Surrogate-model predictions for possibly hypothetical materials

| Formula | Theory | Remark | Work of separation [J/m²] |
|---|---|---|---|
| Sb(0001) on HfSiO4(100) (zircon structure) | ML-r2SCAN+rVV10 | this method failed a lab check | 0.35 |